formula, symmetry, system, functional, remark, result
B2Fe2Ge3Sc3Ti3, I4/mmm, -, "ML-r2SCAN, quasi-harmonic to first order", -, mean linear thermal expansion coefficient at 300 K from r2SCAN 9 ×10⁻⁶ K⁻¹
Y5Hg3, P63/mcm, (10-12) surface, an ML model of the study of adsorption in HSE06+D4 (starting from r2SCAN's structures), -, CO adsorption energy (HSE06+D4) -2.8 eV
O13Si2Ti3Y3, C2, -, ML-r2SCAN+U, -, compression modulus 161 GPa
pyrochlore sodium metaantimonate, -, -, ML-r²SCAN, -, formation enthalpy -1.7 eV atom⁻¹
PbHf0.25Ti0.75O3/Sr0.5Pb0.5Zr0.5Ti0.5O3 heterostructure on SrTiO3(001), -, -, an ML model of a dielectric-dependent hybrid + spin-orbit coupling, this method failed a lab check, conduction band offset (Sr0.5Pb0.5Zr0.5Ti0.5O3 relative to PbHf0.25Ti0.75O3) 0.8 eV
CoCr2O19P5, P-1, -, ML-r2SCAN+U, -, shear elastic modulus 41 GPa
K4SiSnZn2, Amm2, -, ML-r²SCAN, -, electron band mass 0.7 m_e
Ge3InSe, I4mm, (100) slab, ML-r²SCAN, -, specific surface energy 0.4 J m⁻²